Working with Cl2 Co1 O6? Remember its ML-estimated bulk modulus is 12.9 GPa.
Working with Ag3 Cs1 O6 Rh2? Remember its ML-estimated bulk modulus is 141 GPa.
Working with PAu? Remember its ML-estimated bulk modulus is 67 GPa.
Working with Na1 Os2 S6? Remember its ML-estimated bulk modulus is 53 GPa.
Working with Ga0.96Sn0.04Ni? Remember its ML-estimated bulk modulus is 176 GPa.
Working with Y2Ho4Hf4TiO19? Remember its ML-estimated bulk modulus is 165 GPa.
Working with Hf5CoSn3? Remember its ML-estimated bulk modulus is 114 GPa.
Working with BaMn0.95Sr0.05SbF? Remember its ML-estimated bulk modulus is 44.5 GPa.